Machine-learning estimates, not calculations

Within ML-HSE06, Lu on In's site next to a vacancy of In in InGaZnO4 in P2/m (an ordered alloy) (remark: shallow levels aren't counted) is found to have a transition level below conduction band (-2/-3) of 1.45 eV.

Within ML-HSE06, Nb on W's site next to Ta on W's site in 2H-WS2 in P63/mmc (remark: shallow levels aren't counted) is found to have a transition level below conduction band (-1/-2) of 1.13 eV.

Se at the O position next to F at the O position (SeO–FO) in HfZrO4 in Pc (alloy in an ordered configuration) was studied in ML-estimated HSE06 (remark: shallow levels aren't counted), where its transition level below conduction band (+5/+3) equals 4.58 eV.

Within surrogate HSE06, an interstitial K atom next to Se at the O position (K_{i}–Se_{O}) in quartz (SiO2) in P3221 (remark: shallow levels aren't counted) is found to have a transition level below conduction band (+1/-1) of 1.63 eV.

Within ML-estimated HSE06, an interstitial Ni atom next to an interstitial Mn atom (Ni_{i}–Mn_{i}) in diamond cubic Si in Fd-3m (remark: shallow levels aren't counted) is found to have a transition level below conduction band (+2/+1) of 0.84 eV.

Ni at the C position next to La at the Si position (NiC–LaSi) in 4H-SiC was studied in surrogate HSE06 (remark: shallow levels aren't counted), where its transition level below conduction band (-1/-2) equals 0.49 eV.

Within ML-estimated HSE06, a Si-site vacancy next to Li at the Si position (VSi–LiSi) in β-Si3N4 in P63/m (remark: shallow levels aren't counted) is found to have a transition level below conduction band (-6/-7) of 1.52 eV.

Substitutional Si next to substitutional Pd (SiC–PdC) in diamond (C) was studied in estimated HSE06 (remark: shallow levels aren't counted), where its transition level below conduction band (+1/0) equals 3.86 eV.